Estimates from a network trained on simulations for real and hypothetical materials (not first-principles results)

Q: What does ML-r2SCAN+rVV10 with HSE06 band edges give for Mg$_{3}$Sb$_{2}$(0001) (P$\bar{3}$m1) contacted by LaZn(100) (Pm$\bar{3}$m) (remark: this method failed a lab check)?
A: The n-type SBH is -0.03 eV.

Q: What does ML-r2SCAN+rVV10 with HSE06 band edges give for C(100) (Fd$\bar{3}$m) contacted by TaB$_{2}$(0001) (P6/mmm) (remark: this method failed a lab check)?
A: The n-type SBH is 4.29 eV.

Q: What does ML-r2SCAN+rVV10 with HSE06 band edges give for CaSnO$_{3}$(010) (Pnma) contacted by Pd(100) (Fm$\bar{3}$m) (remark: this method failed a lab check)?
A: The n-type SBH is 1.77 eV.

Q: What does ML-r2SCAN+rVV10 with HSE06 band edges give for P4/mmm NbIr(100) on Pa-3 RuS2(100) (remark: this method failed a lab check)?
A: The n-type SBH is 0.18 eV.

Q: What does ML-r2SCAN+rVV10 with HSE06 band edges give for Cu$_{2}$ZnGeTe$_{4}$(001) (I$\bar{4}$) contacted by TaB$_{2}$(10$\bar{1}$1) (P6/mmm) (remark: this method failed a lab check)?
A: The n-type SBH is 0.09 eV.

Task: estimate the ML-r2SCAN+rVV10 with HSE06 band edges result for I-4 Ni3P(110) on P63/m Sr3GaN3(0001) (remark: this method failed a lab check).
Answer: n-type SBH -0.29 eV

Q: What does ML-r2SCAN+rVV10 with HSE06 band edges give for SiO$_{2}$(10$\bar{1}$0) (P3$_{1}$21) contacted by Cu(100) (Fm$\bar{3}$m) (remark: this method failed a lab check)?
A: The n-type SBH is 3.80 eV.

Task: estimate the ML-r2SCAN+rVV10 with HSE06 band edges result for Ag$_{2}$O$_{3}$(010) (Fdd2) contacted by HfN(100) (Fm$\bar{3}$m) (remark: this method failed a lab check).
Answer: n-type SBH 0.38 eV

Task: estimate the ML-r2SCAN+rVV10 with HSE06 band edges result for Sb$_{2}$Se$_{3}$(100) (Pnma) contacted by Nb$_{2}$B$_{3}$(010) (Cmcm) (remark: this method failed a lab check).
Answer: n-type SBH 0.58 eV

Q: What does ML-r2SCAN+rVV10 with HSE06 band edges give for Pm-3m ScAl3(111) on I4/mmm Ba2HfS4(001) (remark: this method failed a lab check)?
A: The n-type SBH is -0.71 eV.

Q: What does ML-r2SCAN+rVV10 with HSE06 band edges give for AlSb(111)B (F$\bar{4}$3m) contacted by AlB$_{2}$(0001) (P6/mmm) (remark: this method failed a lab check)?
A: The n-type SBH is 1.12 eV.

Task: estimate the ML-r2SCAN+rVV10 with HSE06 band edges result for GdGaO$_{3}$(100) (Pnma) contacted by Bi(0001) (R$\bar{3}$m) (remark: this method failed a lab check; 4f levels left out).
Answer: n-type SBH 2.17 eV

Task: estimate the ML-r2SCAN+rVV10 with HSE06 band edges result for Sb$_{2}$S$_{3}$(100) (Pnma) contacted by Ti$_{3}$O(10$\bar{1}$1) (P$\bar{3}$1c) (remark: this method failed a lab check).
Answer: n-type SBH 0.63 eV

Task: estimate the ML-r2SCAN+rVV10 with HSE06 band edges result for CuGaTe$_{2}$(103) (I$\bar{4}$2d) contacted by Yb$_{3}$Si$_{5}$(10$\bar{1}$0) (P$\bar{6}$2m) (remark: this method failed a lab check).
Answer: n-type SBH 0.76 eV

Q: What does ML-r2SCAN+rVV10 with HSE06 band edges give for ScBO$_{3}$(10$\bar{1}$1) (R$\bar{3}$c) contacted by Ta$_{2}$C(01$\bar{1}$1) (P$\bar{3}$m1) (remark: this method failed a lab check)?
A: The n-type SBH is 1.84 eV.

Task: estimate the ML-r2SCAN+rVV10 with HSE06 band edges result for NaF(100) (Fm$\bar{3}$m) contacted by Cu(100) (Fm$\bar{3}$m) (remark: this method failed a lab check).
Answer: n-type SBH 3.72 eV

Q: What does ML-r2SCAN+rVV10 with HSE06 band edges give for Ibam V6Si5(110) on Pnma LaAsTe(001) (remark: this method failed a lab check)?
A: The n-type SBH is 0.03 eV.

Q: What does ML-r2SCAN+rVV10 with HSE06 band edges give for CdTe(110) (F$\bar{4}$3m) contacted by HfTe$_{2}$(0001) (P$\bar{3}$m1) (remark: this method failed a lab check)?
A: The n-type SBH is 0.69 eV.

Q: What does ML-r2SCAN+rVV10 with HSE06 band edges give for NaErS$_{2}$(10$\bar{1}$4) (R$\bar{3}$m) contacted by ScPd$_{3}$(100) (Pm$\bar{3}$m) (remark: this method failed a lab check; 4f levels left out)?
A: The n-type SBH is 0.84 eV.

Q: What does ML-r2SCAN+rVV10 with HSE06 band edges give for ZnWO$_{4}$(010) (P2/c) contacted by Ca(100) (Fm$\bar{3}$m) (remark: this method failed a lab check)?
A: The n-type SBH is 0.27 eV.

Task: estimate the ML-r2SCAN+rVV10 with HSE06 band edges result for La$_{3}$TaO$_{7}$(001) (Cmcm) contacted by Cu(110) (Fm$\bar{3}$m) (remark: this method failed a lab check).
Answer: n-type SBH 1.64 eV

Task: estimate the ML-r2SCAN+rVV10 with HSE06 band edges result for Sc$_{2}$Te$_{3}$(001) (Fddd) contacted by ZrAl$_{3}$(001) (I4/mmm) (remark: this method failed a lab check).
Answer: n-type SBH 0.15 eV

Q: What does ML-r2SCAN+rVV10 with HSE06 band edges give for RbF(100) (Fm$\bar{3}$m) contacted by Mo$_{3}$Te$_{4}$(01$\bar{1}$2) (R$\bar{3}$) (remark: this method failed a lab check)?
A: The n-type SBH is 4.66 eV.

Task: estimate the ML-r2SCAN+rVV10 with HSE06 band edges result for In$_{2}$Si$_{2}$O$_{7}$(110) (C2/m) contacted by TaO$_{2}$(100) (P4$_{2}$/mnm), fit 2 (remark: this method failed a lab check).
Answer: n-type SBH 0.33 eV